Neural-network predictions for known or invented materials (not calculations).

Formula	Space group	Functional	R2SCAN gap without the coupling [eV]
hexagonal Cu₃Sc₂AlO₆	P6₃22, #182	ML-r²SCAN	2.5